Surrogate-model predictions

Within estimated r²SCAN+rVV10, a Cu₃Ge (100)/Ti₆Ge₅ (110) junction is found to have an ideal work of separation of 3 J/m2.
Within estimated r²SCAN+rVV10, a Ti (0001)/YB₄ (110) junction is found to have an ideal work of separation of 4.5 J/m2.
Ni(001) on HfO2(110) (polar orthorhombic hafnia structure) was studied in estimated r²SCAN+rVV10 (remark: this method failed a lab check: a work of adhesion's change between two substrates), where its ideal work of separation equals 2.2 J/m2.
Within estimated r²SCAN+rVV10, a Ta₂GaC (0001)/CaMg₂N₂ (0001) junction (remark: this method failed a lab check: work of separation) is found to have an ideal work of separation of 1.4 J/m2.
a TiSi₂ (001) (Cmcm)/Mo (100) junction was studied in estimated r²SCAN+rVV10, where its ideal work of separation equals 4.4 J/m2.
a Sr₂TiO₄ (001)/KLaS₂ (101̄4) junction was studied in estimated r²SCAN+rVV10, where its ideal work of separation equals 0.6 J/m2.
a Fe₃Al₂Si₄ (010)/SrMg (110) junction was studied in estimated r²SCAN+rVV10, where its ideal work of separation equals 2.2 J/m2.
a Pt₂Ge (101̄1)/MgAg (110) junction was studied in estimated r²SCAN+rVV10, where its ideal work of separation equals 2.8 J/m2.
an YMg (100)/cubic C (100) junction was studied in estimated r²SCAN+rVV10 (remark: this method failed a lab check: work of separation), where its ideal work of separation equals 5.4 J/m2.
Pm-3m CuAu3(100) on R-3 In6WO12(11-20) was studied in estimated r²SCAN+rVV10 (remark: this method failed a lab check: work of separation), where its ideal work of separation equals 1.3 J/m2.
Within estimated r²SCAN+rVV10, a cubic TaN (100)/tetragonal GeO₂ (100) junction (remark: this method failed a lab check: work of separation) is found to have an ideal work of separation of 2.4 J/m2.
Within estimated r²SCAN+rVV10, a BaCu₄S₃ (011)/YSF (101̄0) junction is found to have an ideal work of separation of 0.8 J/m2.